Estimates, from a fitted model

# ML-estimated C_33 [GPa]; ML-estimated enthalpy of formation [eV atom⁻¹]
Tl3PS3: 35.4 -0.39
Er3Ni29Si4B10: 319 -0.47
Ni0.92Pt0.08: 280 -0.04
Sb3As: 44.2 -0.03
SrMg(CO3)2: 98 -2.43
SrICl: 42.2 -2.44
Al2H4O5: 216 -2.15
La5Sn3: 76 -0.79
Ca2B2YC: 133 -0.44
CaHF [P4/nmm, tetragonal]: 105 -2.45
F2: 11.0 -0.22
Cs6Co2O5: 52 -1.38
Ba2Rb3MnCl2F9: 45.9 -3.18
Ti0.3Hf2.7Ag: 161 -0.12
BaCu0.96Zn0.04Ge: 71 -0.46
Mg0.035Zr0.0175Hf0.0175Al0.93N: 336 -1.62
CeErZnS4: 106 -2.01
RbPrTe2: 45.7 -1.61
SmCo2B2C: 300 -0.47
GeW2: 389 0.05
F0.18H1.82: 4.02 -0.12
LiNiF3: 152 -2.61
B2PAu5: 154 0.10
Sr13Ga6P12H8: 67 -0.86